Approximate values from a learned model for possibly hypothetical materials (not calculations).

| Crystal | Space group | Functional | Largest thickness coupling k2 [%] |
|---|---|---|---|
| VSrOF4 | Fdd2 | ML-r2SCAN+U and HSE06 | 2.6 |